Surrogate-model predictions

compound	theory	remark	result
Ccce AuSn4(001) on Immm Nb3B4(001)	ML-r2SCAN+rVV10	-	work per unit area to separate the interface into two free surfaces 2.67 J m⁻²
CaAg(010) [Cmcm]/MgB9N(0001) [R-3m]	ML-r2SCAN+rVV10	this method failed a lab check: work of separation	work per unit area to separate the interface into two free surfaces 1.56 J m⁻²
Im-3m W(110) on P63/mmc AuSn(10-10)	ML-r2SCAN+rVV10	-	work per unit area to separate the interface into two free surfaces 2.84 J m⁻²
I4/m Zr5Te4(100) on I-42d CuAlS2(110)	ML-r2SCAN+rVV10	this method failed a lab check: work of separation	work per unit area to separate the interface into two free surfaces 0.81 J m⁻²
ZrGeTe4(010) [Cmc21]/Sr2PdO3(001) [Immm]	ML-r2SCAN+rVV10	-	work per unit area to separate the interface into two free surfaces 0.35 J m⁻²
Pm-3m NbIr3(110) on Fdd2 Y3Ge5(011)	ML-r2SCAN+rVV10	-	work per unit area to separate the interface into two free surfaces 3.99 J m⁻²
yttrium disilicide (101) [I41/amd]/diyttrium carbide (0001) [R-3m]	ML-r2SCAN+rVV10	-	work per unit area to separate the interface into two free surfaces 2.63 J m⁻²
delafossite-type PtCoO2(11−20)/indium(101) interface	ML-r2SCAN+rVV10	this method has passed no lab check, and failed one on pairs that react	reversible work per unit area to separate the interface into two free surfaces 2.06 J m⁻²